amorphous Hf61Nb28Al11 oxide / ML-r²SCAN+rVV10 (remark: a learned potential made the glass) / formation energy -3.42 eV/atom
amorphous Zr₀.₄₆Ca₀.₃₂Ba₀.₂₂OxNy (N/(N+O) = 0.45) / ML-r²SCAN+rVV10 (remark: a learned potential made the glass) / formation energy -2.44 eV/atom
amorphous Ge₃₁Se₃₅Te₃₄ / ML-r²SCAN+rVV10 (remark: a learned potential made the glass) / formation energy -0.07 eV/atom
amorphous Al70Hf30 oxynitride with 6% N / ML-r²SCAN+rVV10 (remark: a learned potential made the glass) / formation energy -3.25 eV/atom
amorphous In₀.₆₁Sn₀.₂₂Zn₀.₁₇O₁.₅₂₅ / ML-r²SCAN+rVV10 (remark: a learned potential made the glass) / formation energy -1.74 eV/atom
amorphous Ti65Al29Ge6 oxide / ML-r²SCAN+rVV10 (remark: a learned potential made the glass) / formation energy -3.17 eV/atom
amorphous Hf82P13Si5 oxide / ML-r²SCAN+rVV10 (remark: a learned potential made the glass) / formation energy -3.51 eV/atom
amorphous Hf₀.₉₂Y₀.₀₄Zr₀.₀₄OxNy (N/(N+O) = 0.94) / ML-r²SCAN+rVV10 (remark: a learned potential made the glass) / formation energy -1.97 eV/atom
amorphous B₉Co₆Fe₇₅Mo₁₀ / ML-r²SCAN (remark: a learned potential made the glass) / formation energy 0.15 eV/atom
amorphous Bi₃₄Nb₃₃Se₃₃ / ML-r²SCAN+rVV10 (remark: a learned potential made the glass) / formation energy -0.33 eV/atom
amorphous Nb54Ti29Hf17 oxide / ML-r²SCAN+rVV10 (remark: a learned potential made the glass) / formation energy -3.11 eV/atom
amorphous W₀.₆Si₀.₃₃Li₀.₀₇O₂.₄₉₅ / ML-r²SCAN+rVV10 (remark: a learned potential made the glass) / formation energy -2.43 eV/atom
amorphous Ti₀.₅₄La₀.₂₅Ba₀.₁₁Mg₀.₁OxNy (N/(N+O) = 0.18) / ML-r²SCAN+rVV10 (remark: a learned potential made the glass) / formation energy -3.11 eV/atom
amorphous In₀.₆₃Si₀.₂W₀.₁₇O₁.₈₅₅ / ML-r²SCAN+rVV10 (remark: a learned potential made the glass) / formation energy -2.14 eV/atom
amorphous Zn77Ti12Fe6Sn5 oxide / ML-r²SCAN+rVV10 (remark: a learned potential made the glass) / formation energy -1.88 eV/atom
amorphous Hf₀.₇₅Ti₀.₂₅O₂ / ML-r²SCAN+rVV10 (remark: a learned potential made the glass) / formation energy -3.64 eV/atom